Values estimated by a neural network for real and hypothetical materials.

ML-r²SCANh run on Ag2Zn2SiO5 (space group P-1) finished: electronic permittivity = 3.72
ML-DFT (r2SCAN) run on triclinic Ca3Al3PSi2O14 (space group No. 2) finished: electronic permittivity = 2.79